Estimates from a network trained on simulations for materials that may not exist (not simulated directly)

- amorphous Sb6Se75Te19: ML-r2SCAN+rVV10 (remark: a learned potential made the glass) mass density 4.75 g/cm3
- amorphous antimony-selenium (61 at.% Sb and 39 at.% Se): ML-r2SCAN+rVV10 (remark: a learned potential made the glass) mass density 5.67 g/cm3
- amorphous N46B39Zr15 oxide: ML-r2SCAN+rVV10 (remark: a learned potential made the glass) mass density 3.25 g/cm3
- a-Al-Si-B-O (cation ratio Al:Si:B = 67:18:15): ML-r2SCAN+rVV10 (remark: a learned potential made the glass) mass density 2.82 g/cm3